All values below are estimates from a machine-learned model of what the named method would give, not calculations or measurements. Some random noise has been added.

Applied to a cluster of one P substituted next to a vacancy in germanium with a single Mn interstitial attached, ML-HSE06 gives the interstitial detachment energy (cost of moving the added interstitial far from the cluster, all species neutral) as 4.1 eV.
In ML-HSE06, the neutral complex binding energy associated with substitutional Y on the Ge site paired with the Hf interstitial at nearest-neighbour distance in SiGe, ordered as zinc blende (the real alloy is random) is 2.5 eV.
Method: ML-HSE06; property: binding energy (cost of moving the two defects far apart, all species neutral); structure: the first-neighbour pair formed by a single Au interstitial and one Ni atom in place of a host Ge atom in SiGe, ordered as zinc blende (the real alloy is random); value: about 2.31 eV.
Density functional theory with ML-HSE06 puts the pair binding strength (energy by which the neutral pair lies below its separate neutral constituents) for the H_Si substitutional defect immediately neighbouring the Cr_i defect in SiGe, ordered as zinc blende (the real alloy is random) at 2.2 eV.
The entry for Ba occupying one Ge site directly beside the Ru_Si substitutional defect in SiGe, ordered as zinc blende (the real alloy is random) records the ML-HSE06 pair dissociation energy (energy needed to split the neutral pair into isolated neutral defects) as 2.0 eV.
